Zn0.3125Cd0.6875Se/In0.4375Al0.1875Ga0.375As interface, coherently strained to (001)-oriented InP; ML-HSE06+SOC (remark: this method failed a lab check); conduction band step from Zn0.3125Cd0.6875Se to In0.4375Al0.1875Ga0.375As: 0.11 eV
ZnSe0.5Te0.5/In0.1875Al0.8125As0.6875Sb0.3125 on InP(001); ML-HSE06+SOC (remark: this method failed a lab check); conduction band step from ZnSe0.5Te0.5 to In0.1875Al0.8125As0.6875Sb0.3125: 0.12 eV
In0.5Ga0.5P/Cd0.5625Mg0.4375S0.0625Se0.9375 on GaSb(110); ML-HSE06+SOC (remark: this method failed a lab check); conduction band step from In0.5Ga0.5P to Cd0.5625Mg0.4375S0.0625Se0.9375: 0.41 eV
GaSb/In0.6875Al0.3125As0.875P0.125 on GaAs(001); ML-HSE06+SOC (remark: this method failed a lab check); conduction band step from GaSb to In0.6875Al0.3125As0.875P0.125: -0.26 eV
In0.6875Al0.3125As0.375Sb0.625/In0.9375Ga0.0625As0.5Sb0.5 interface, coherently strained to (001)-oriented Al0.6875Ga0.3125Sb; ML-HSE06+SOC (remark: this method failed a lab check); conduction band step from In0.6875Al0.3125As0.375Sb0.625 to In0.9375Ga0.0625As0.5Sb0.5: -0.44 eV
In0.1875Ga0.8125N/Mg0.375Zn0.625O interface, coherently strained to (0001)-oriented ZnO; ML-HSE06+SOC (remark: this method failed a lab check); conduction band step from In0.1875Ga0.8125N to Mg0.375Zn0.625O: 0.69 eV
AlAs0.5Sb0.5/In0.625Al0.25Ga0.125As interface, coherently strained to (110)-oriented AlSb; ML-HSE06+SOC (remark: this method failed a lab check); conduction band step from AlAs0.5Sb0.5 to In0.625Al0.25Ga0.125As: -0.95 eV
In0.125Al0.25Ga0.625Sb/In0.3125Al0.6875As on InAs(110); ML-HSE06+SOC (remark: this method failed a lab check); conduction band step from In0.125Al0.25Ga0.625Sb to In0.3125Al0.6875As: -0.48 eV
InP/GaP on GaAs(110); ML-HSE06+SOC (remark: this method failed a lab check); conduction band step from InP to GaP: 0.27 eV
Si0.25Ge0.75/Si0.75Ge0.25 interface, coherently strained to (001)-oriented Si0.6875Ge0.3125; ML-HSE06+SOC (remark: this method failed a lab check); conduction band step from Si0.25Ge0.75 to Si0.75Ge0.25: -0.27 eV
GaP0.1875Sb0.8125/Al0.5Ga0.5As0.625Sb0.375 on InAs(001); ML-HSE06+SOC (remark: this method failed a lab check); conduction band step from GaP0.1875Sb0.8125 to Al0.5Ga0.5As0.625Sb0.375: 0.12 eV
ZnO/Al0.25Ga0.75N on Al0.1875Ga0.8125N(10−10); ML-HSE06+SOC (remark: this method failed a lab check); conduction band step from ZnO to Al0.25Ga0.75N: 0.62 eV
In0.25Al0.75N/Al0.875Ga0.125N interface, coherently strained to (10−10)-oriented In0.125Ga0.875N; ML-HSE06+SOC (remark: this method failed a lab check); conduction band step from In0.25Al0.75N to Al0.875Ga0.125N: 0.82 eV
Mg0.1875Zn0.8125O/Al0.5Ga0.5N interface, coherently strained to (0001)-oriented ZnO; ML-HSE06+SOC (remark: this method failed a lab check); conduction band step from Mg0.1875Zn0.8125O to Al0.5Ga0.5N: 0.64 eV
In0.125Ga0.875As/In0.0625Ga0.9375As0.4375P0.5625 interface, coherently strained to (001)-oriented GaAs; ML-HSE06+SOC (remark: this method failed a lab check); conduction band step from In0.125Ga0.875As to In0.0625Ga0.9375As0.4375P0.5625: 0.39 eV
Zn0.5Cd0.5Se/In0.5625Al0.4375As on InP(001); ML-HSE06+SOC (remark: this method failed a lab check); conduction band step from Zn0.5Cd0.5Se to In0.5625Al0.4375As: 0.23 eV
In0.4375Ga0.5625As/GaAs0.5625Sb0.4375 interface, coherently strained to (001)-oriented GaSb; ML-HSE06+SOC (remark: this method failed a lab check); conduction band step from In0.4375Ga0.5625As to GaAs0.5625Sb0.4375: 0.31 eV
In0.75Ga0.25As0.8125Sb0.1875/In0.8125Ga0.1875P on GaSb(001); ML-HSE06+SOC (remark: this method failed a lab check); conduction band step from In0.75Ga0.25As0.8125Sb0.1875 to In0.8125Ga0.1875P: 0.41 eV
In0.6875Ga0.3125As/In0.25Ga0.75As interface, coherently strained to (110)-oriented Si0.25Ge0.75; ML-HSE06+SOC (remark: this method failed a lab check); conduction band step from In0.6875Ga0.3125As to In0.25Ga0.75As: 0.27 eV
In0.3125Al0.3125Ga0.375As0.25P0.75/Ge interface, coherently strained to (001)-oriented Al0.25Ga0.75As; ML-HSE06+SOC (remark: this method failed a lab check); conduction band step from In0.3125Al0.3125Ga0.375As0.25P0.75 to Ge: -0.24 eV
In0.75Al0.25As0.1875P0.8125/InP interface, coherently strained to (001)-oriented Ge0.9Sn0.1; ML-HSE06+SOC (remark: this method failed a lab check); conduction band step from In0.75Al0.25As0.1875P0.8125 to InP: -0.27 eV
In0.625Ga0.375As/In0.125Ga0.875As interface, coherently strained to (001)-oriented GaAs; ML-HSE06+SOC (remark: this method failed a lab check); conduction band step from In0.625Ga0.375As to In0.125Ga0.875As: 0.32 eV
Al0.75Ga0.25As0.3125P0.5625Sb0.125/Si0.375Ge0.5625Sn0.0625 interface, coherently strained to (110)-oriented GaAs; ML-HSE06+SOC (remark: this method failed a lab check); conduction band step from Al0.75Ga0.25As0.3125P0.5625Sb0.125 to Si0.375Ge0.5625Sn0.0625: -0.06 eV
Al0.5Ga0.5As/Al0.375Ga0.625As0.8125P0.1875 interface, coherently strained to (001)-oriented GaAs; ML-HSE06+SOC (remark: this method failed a lab check); conduction band step from Al0.5Ga0.5As to Al0.375Ga0.625As0.8125P0.1875: -0.05 eV